Output of a DFT surrogate for materials that may not exist (not calculations).

ML-r²SCAN predicts that CsNaBaO₄ (space group I4̄) has a distance to the next conduction band of 0.36 eV.